Surrogate-model predictions

Compound & Symmetry & System & Theory & Remark & Result \\
\hline
diamond cubic Si & Fd-3m & interstitial Cu next to interstitial Na & ML-HSE & shallow levels aren't counted & (+/2+) double donor level above the valence band 0.63 eV \\
ordered Hf$_{0.5}$Zr$_{0.5}$O$_{2}$ & Pc & Zn–Cu defect pair ($\mathrm{Zn_{Zr}}$–$\mathrm{Cu_{Zr}}$), an ordered alloy & ML-estimated HSE & - & E$_{b}$ (positive means attraction) for $\mathrm{Cu_{Zr}}^{2-}$ + $\mathrm{Zn_{Zr}}^{2-}$ ⇌ ($\mathrm{Cu_{Zr}}$-$\mathrm{Zn_{Zr}}$)$^{4-}$ -0.12 eV \\
m-HfO$_{2}$ & - & Zr–Ag defect pair ($\mathrm{Zr_{Hf}}$–$\mathrm{Ag_{Hf}}$) & ML-predicted HSE & - & E$_{b}$ (positive means attraction) for $\mathrm{Ag_{Hf}}^{+}$ + $\mathrm{Zr_{Hf}}^{0}$ ⇌ ($\mathrm{Ag_{Hf}}$-$\mathrm{Zr_{Hf}}$)$^{+}$ -0.01 eV \\
rutile SnO$_{2}$ & P4$_{2}$/mnm & Li–Al defect pair ($\mathrm{Li_{Sn}}$–$\mathrm{Al_{Sn}}$) & ML-estimated HSE & - & E$_{b}$ (positive means attraction) for p-type limit, E$_{F}$ = E$_{v}$ 0.89 eV \\
bixbyite Sc$_{2}$O$_{3}$ & Ia$\bar{3}$ & Mn interstitial migration, q = +1 & estimated HSE & - & migration barrier 1.01 eV \\
zinc-blende ZnS & F$\bar{4}$3m & Cu–F defect pair ($\mathrm{Cu_{i}}$–$\mathrm{F_{S}}$) & estimated HSE & shallow levels aren't counted & (0/2+) transition level above the valence band 1.93 eV \\
ZnO & - & Na–C defect pair ($\mathrm{Na_{i}}$–$\mathrm{C_{O}}$) & ML-estimated HSE & shallow levels aren't counted & (3+/5+) transition level above the valence band 0.09 eV \\
C & Fd$\bar{3}$m & Li–P defect pair ($\mathrm{Li_{i}}$–$\mathrm{P_{C}}$) & ML-predicted HSE & shallow levels aren't counted & (0/2+) transition level above the valence band 2.85 eV \\
alpha-quartz GeO$_{2}$ & P3$_{1}$21 & Y–Ti defect pair ($\mathrm{Y_{Ge}}$–$\mathrm{Ti_{Ge}}$) & ML-HSE & - & E$_{b}$ (positive means attraction) for neutral defects 0.46 eV \\
ordered crystalline InGaZnO$_{4}$ & P2/m & Bi interstitial migration, q = +3 & ML-estimated r²SCAN & - & migration barrier 1.42 eV \\
zinc-blende BN & - & Fe–Br defect pair ($\mathrm{Fe_{B}}$–$\mathrm{Br_{N}}$) & ML-estimated HSE & - & E$_{b}$ (positive means attraction) for p-type limit, E$_{F}$ = E$_{v}$ -0.45 eV \\
4H-SiC & - & Li–C defect pair ($\mathrm{Li_{i}}$–$\mathrm{C_{Si}}$) & ML-estimated HSE & - & E$_{b}$ (positive means attraction) for neutral defects 0.66 eV \\
α-Al$_{2}$O$_{3}$ & - & S–Mg defect pair ($\mathrm{S_{O}}$–$\mathrm{Mg_{Al}}$) & surrogate HSE & - & E$_{b}$ (positive means attraction) for $\mathrm{Mg_{Al}}^{+}$ + $\mathrm{S_{O}}^{4+}$ ⇌ ($\mathrm{Mg_{Al}}$-$\mathrm{S_{O}}$)$^{5+}$ 2.51 eV \\
GaSb & - & migration of the $\mathrm{Li_{Ga}}$–$\mathrm{V_{Ga}}$ pair, q = -1 & surrogate HSE & - & migration barrier 1.53 eV \\
GaN & - & N–Cu defect pair ($\mathrm{N_{i}}$–$\mathrm{Cu_{Ga}}$) & estimated HSE & shallow levels aren't counted & (0/+) donor level above the valence band 1.19 eV \\
sinoite (Si$_{2}$N$_{2}$O) & - & Se–As defect pair ($\mathrm{Se_{N}}$–$\mathrm{As_{N}}$) & ML-predicted HSE & shallow levels aren't counted & (-/+) transition level above the valence band 4.75 eV \\
β-Ga2O3 & C2/m & Be on Ga's site next to interstitial C & ML-HSE & - & E$_{b}$ (positive means attraction) for $\mathrm{Be_{Ga}}^{-}$ + $\mathrm{C_{i}}^{0}$ ⇌ ($\mathrm{Be_{Ga}}$-$\mathrm{C_{i}}$)$^{-}$ 0.6 eV \\
bixbyite In2O3 & Ia-3 & B on In's site next to interstitial N & surrogate HSE & - & E$_{b}$ (positive means attraction) for $\mathrm{B_{In}}^{0}$ + $\mathrm{N_{i}}^{-}$ ⇌ ($\mathrm{B_{In}}$-$\mathrm{N_{i}}$)$^{-}$ 1.12 eV \\
hexagonal La$_{2}$O$_{3}$ & - & Ti–As defect pair ($\mathrm{Ti_{La}}$–$\mathrm{As_{O}}$) & ML-predicted HSE & shallow levels aren't counted & (-/0) acceptor level above the valence band 4.17 eV \\
AlN & - & N–In defect pair ($\mathrm{N_{i}}$–$\mathrm{In_{Al}}$) & surrogate HSE & - & E$_{b}$ (positive means attraction) for neutral defects -0.12 eV \\
monoclinic ZrO$_{2}$ & P2$_{1}$/c & Cu–Y defect pair ($\mathrm{Cu_{i}}$–$\mathrm{Y_{Zr}}$) & surrogate HSE & shallow levels aren't counted & (+/2+) double donor level above the valence band 0.76 eV \\
zinc-blende Si$_{0.5}$Ge$_{0.5}$ & F$\bar{4}$3m & In–C defect pair ($\mathrm{In_{Ge}}$–$\mathrm{C_{Si}}$), an ordered alloy & ML-estimated HSE & - & E$_{b}$ (positive means attraction) for $\mathrm{C_{Si}}^{0}$ + $\mathrm{In_{Ge}}^{-}$ ⇌ ($\mathrm{C_{Si}}$-$\mathrm{In_{Ge}}$)$^{-}$ 0.52 eV \\
cubic Y$_{2}$O$_{3}$ & Ia$\bar{3}$ & Si–Mo defect pair ($\mathrm{Si_{Y}}$–$\mathrm{Mo_{Y}}$) & ML-HSE & - & E$_{b}$ (positive means attraction) for neutral defects 0.96 eV \\
Si3N4 & P63/m & Ta migration by the interstitial mechanism, β-phase, charge +1 & surrogate HSE & - & migration barrier 1.01 eV \\